Learned estimates of DFT results for materials that may not exist (not calculations):

Calculations on Co2AsPd15Au6 (I4/mmm) with ML-r2SCAN yield a predicted band gap of 0.00 eV.
With ML-r2SCAN, we obtain for TmAu3Al7 (R-3c) an energy of formation of -0.56 eV/atom.
With ML-r2SCAN on a learned potential's paths, we obtain for Al diffusion via vacancies in Nb2AlC (P6_3/mmc) (path: the easiest) a migration barrier of 0.71 eV.
Calculations on ZnO(000-1) with a Ta2Se overlayer with ML-r2SCAN yield an interface energy of -1.45 J/m².
With ML-HSEsol, we obtain for Rb2NbTl2Br6Cl3 (R3) (remark: without LO-TO splitting) a top optical phonon of 314 cm-1.
Calculations on amorphous Al13.8Hf13.5Sr5.2Ti4.9O62.6 with ML-r2SCAN (remark: a learned potential made the glass) yield a static dielectric constant of 14.5.
Calculations on V3CrMn4 (P4/mmm) with ML-PBEsol yield a phonon-limited resistivity at 300 K of 18.4 μΩ cm.
With ML-HSE06, we obtain for amorphous GeAsTe (atomic ratio Ge:As:Te = 10:29:61) (remark: a learned potential made the glass) a predicted gap without tail states of 1.35 eV.
Calculations on Ni2AlZr2N5 (P-1) with ML-r2SCAN yield a bulk modulus of 204 GPa.
Calculations on the Tl(10-10)/1L PdS2 contact with ML-r2SCAN+rVV10 yield a unrelaxed work of separation of 0.47 J/m².
Calculations on AlVZn13Sn (P-1) with ML-r2SCAN yield a plasma frequency of 3.79 eV.
Calculations on RbBiTi2O6 (Pmc21) with ML-r2SCAN+U (remark: without LO-TO splitting) yield a top optical phonon of 844 cm-1.
Calculations on CoPdTe4 (P2/m) with ML-r2SCAN yield a phonon-limited resistivity at 300 K of 30.1 μΩ cm.
Calculations on crystalline NbSc deposited on a-HfSiO4, with 2 interfacial O atoms per nm² with ML-r2SCAN (remark: a learned potential made the glass; this method failed a lab check) yield an effective work function of 3.77 eV.
With ML-r2SCAN, we obtain for the MnPd14Au(101) surface (P4/mmm) a work function of 4.84 eV.
With ML-r2SCAN+rVV10, we obtain for AmB4O7 (Pmn2_1) a bulk modulus of 179 GPa.